Estimated by a model fitted to DFT

## hafnon (HfSiO4), S–Ta defect pair (S_O–Ta_Si)
estimated HSE results
complex binding energy ((S_O–Ta_Si)[−] from S_O[0] + Ta_Si[−], > 0 is attractive): 0.97 eV

## zinc-blende SiC, Cl–Ni defect pair (Cl_Si–Ni_i)
surrogate HSE results
complex binding energy ((Cl_Si–Ni_i)[+] from Cl_Si[+] + Ni_i[0], > 0 is attractive): 0.85 eV

## diamond cubic Si, F–H defect pair (F_i–H_i)
ML-HSE results
complex binding energy (p-type limit, EF = Ev, > 0 is attractive): -0.03 eV

## 2H-MoS2, Mg–W defect pair (Mg_Mo–W_Mo)
ML-HSE results
complex binding energy (neutral pair from neutral constituents, > 0 is attractive): 0.03 eV

## rhombohedral LaAlO3 (R-3c), Mg on La's site next to interstitial Cu
ML-HSE results
complex binding energy ((Mg_La–Cu_i)[0] from Mg_La[−] + Cu_i[+], > 0 is attractive): 0.97 eV

## 2H-WSe2 (P63/mmc), Na on W's site next to interstitial C
ML-predicted HSE results
complex binding energy (n-type limit, EF = Ec, > 0 is attractive): 2.29 eV

## alpha-quartz SiO2, Be–O defect pair (Be_Si–O_i)
ML-HSE results
complex binding energy (neutral pair from neutral constituents, > 0 is attractive): 2.77 eV

## monoclinic ZrO2 (P21/c), Al on Zr's site next to Re on Zr's site
surrogate HSE results
complex binding energy ((Al_Zr–Re_Zr)[2−] from Al_Zr[−] + Re_Zr[−], > 0 is attractive): -0.02 eV

## cubic Sc2O3, La–vacancy defect pair (La_Sc–V_O)
ML-HSE results
complex binding energy ((La_Sc–V_O)[+] from La_Sc[0] + V_O[+], > 0 is attractive): 0.34 eV

## wurtzite AlN, Mn–N defect pair (Mn_Al–N_i)
ML-predicted HSE results
complex binding energy ((Mn_Al–N_i)[2−] from Mn_Al[−] + N_i[−], > 0 is attractive): 0.09 eV

## m-HfO2, C–Mo defect pair (C_O–Mo_Hf)
ML-estimated HSE results
complex binding energy ((C_O–Mo_Hf)[4+] from C_O[3+] + Mo_Hf[+], > 0 is attractive): 0.28 eV

## HfZrO4 (No. 7), Ga–Re defect pair (Ga_Hf–Re_Hf), ordered alloy
ML-estimated HSE results
complex binding energy ((Ga_Hf–Re_Hf)[4−] from Ga_Hf[−] + Re_Hf[3−], > 0 is attractive): -0.18 eV